ML estimates for possibly hypothetical materials (not calculations):

ML-DFT (r2SCAN) gives orthorhombic Mg<sub>7</sub>Al<sub>15</sub>GaO<sub>31</sub> (space group Pbcn) a predicted band gap of 5.69 eV.
ML-r2SCAN+rVV10 gives CsCuWAg4 (space group I-4) a predicted band gap of 0.00 eV.
ML-r2SCAN+rVV10 gives C28Rb12F2I2N4S12 (space group P-1) a predicted band gap of 1.76 eV.
ML-DFT (r2SCAN) gives tetragonal FeCoAl<sub>4</sub> (space group I4<sub>1</sub>/amd) a predicted band gap of 0.00 eV.